Machine-learning estimates, not calculations

crystal	space group	case	theory	result
LiTaO3	-	interstitial Pt atom [+4], rhombohedral	ML-r2SCAN	long-range migration barrier 2.42 eV
ZrO2	P42/nmc	migration of interstitial cobalt, tetragonal, charge +3	ML-estimated HSE06	migration enthalpy 2.65 eV
SiC	P63mc	migration of interstitial O, 4H, charge +2	ML-predicted HSE06	energy barrier for diffusion (excluding formation) 3.25 eV
TiC	-	substitutional Pt on the Ti sublattice diffusing with a Ti vacancy, rock-salt	surrogate r2SCAN	long-range migration barrier 5.14 eV
Cu2O	-	+2 state of the Zr interstitial, cuprite	ML-predicted r2SCAN	migration enthalpy 0.65 eV
ZrSiO4	-	Sc_int in the +3 charge state, zircon-type	ML-HSE06	rate-limiting migration barrier 0.61 eV
β-Ga2O3	-	Mo(i) in charge state +6	ML-r2SCAN	migration barrier 2.04 eV
WSe2	-	interstitially diffusing Zr in the +1 charge state, bulk 2H	ML-estimated r2SCAN	diffusion barrier 1.86 eV
Sc2O3	-	-2 state of Ge atom at an interstitial site, bixbyite	ML-estimated r2SCAN	diffusion barrier 1.45 eV
Ru	-	vacancy-mediated W_Ru (V_Ru partner), hcp	ML-estimated r2SCAN	migration barrier 2.43 eV
zinc-blende ZnSe	-	diffusing Hf interstitials [+2]	ML-predicted r2SCAN	rate-limiting migration barrier 1.38 eV
anatase TiO2	-	interstitially diffusing Zr in the +2 charge state	ML-r2SCAN	migration barrier 1.36 eV
InGaZnO4	P2/m	Re migration by the interstitial mechanism, ordered crystalline, charge +4	ML-estimated r2SCAN	migration barrier 1.42 eV
NiSi2	Fm-3m	substitutional B on the Ni sublattice diffusing with a Ni vacancy, fluorite-type	ML-predicted r2SCAN	migration barrier 2.89 eV
Si	Fd-3m	Cr migration by the interstitial mechanism, diamond-cubic, charge +1	ML-estimated r2SCAN	energy barrier for diffusion (excluding formation) 0.79 eV
ZnS	F-43m	F_i carrying total charge +1, zinc-blende	ML-estimated r2SCAN	migration barrier 1.26 eV